Approximate values from a learned model for known or invented materials.

Calculations on a-Si₀.₈₈La₀.₁₂OxNy (N/(N+O) = 0.26) with an ML model of a learned potential yield a density of 3.04 g/cm^3. Calculations on a-La₀.₅₄Si₀.₃₄Y₀.₁₂OxNy (N/(N+O) = 0.2) with an ML model of a learned potential yield a density of 5.18 g/cm^3. With an ML model of a learned potential, we obtain for amorphous Se51S49 a density of 3.15 g/cm^3. With an ML model of a learned potential, we obtain for a-Al₀.₅Si₀.₄₄Sr₀.₀₆OxNy (N/(N+O) = 0.23) a density of 2.88 g/cm^3. Calculations on a-As₃₆Ga₁₄S₂₉Se₂₁ with an ML model of a learned potential yield a density of 3.90 g/cm^3. Calculations on a-Ga₃Ge₁₆S₆Se₇₅ with an ML model of a learned potential yield a density of 3.93 g/cm^3. Calculations on a-Ge₁₅S₁₅Sb₂₂Se₄₈ with an ML model of a learned potential yield a density of 4.36 g/cm^3. With an ML model of a learned potential, we obtain for a-Ge₂₂Se₇₄Si₄ a density of 3.79 g/cm^3.